# Properties predicted by machine learning for possibly hypothetical materials

With ML-GGA-PBEsol, we obtain for a (0 0 1)-oriented FeGa surface (space group Cmcm, orthorhombic) a surface energy per unit area of 1.67 J/m². With ML-r2SCAN meta-GGA, we obtain for the (001) surface of Y2ScZrAs4 (space group P2/m) a surface energy per unit area of 1.28 J/m². Calculations on a (1 0 0)-oriented Ge₂S₇Sc₂TeZr surface (space group I4̄, tetragonal) with ML-r2SCAN meta-GGA yield a surface energy per unit area of 0.34 J/m². With ML-r²SCAN+D4, we obtain for the (001) surface of NaZrSe2 (space group I41/amd) a surface energy per unit area of 0.41 J/m². With ML-r2SCAN meta-GGA, we obtain for a (1 0 0)-oriented Al₁₀Cr₂Y surface (space group Cmcm, orthorhombic) a surface energy per unit area of 1.25 J/m². With ML-r2SCAN meta-GGA, we obtain for a (3 1 1̄)-oriented Ba₁₅CdH₂₄O₄ surface (space group Cm, monoclinic) a surface energy per unit area of 0.43 J/m². Calculations on the (10-10) surface of VN (space group P-62m) with ML-GGA-PBEsol yield a surface energy per unit area of 3.10 J/m². With ML-r2SCAN meta-GGA, we obtain for the (01-18) surface of Sn2AsSe (space group R3m) a surface energy per unit area of 0.27 J/m².